ML estimates for known or invented materials

Ba₅SrAl₆Te₁₅ [R3m], at 300 kelvin / ML-r²SCAN+rVV10 / κ-weighted median phonon relaxation time 8.8 ps